Learned estimates of DFT results for materials that may not exist (not simulated directly).

At the ML-r2SCAN level, AsTeZr2 in P-6m2 shows a Young's modulus of 148 GPa.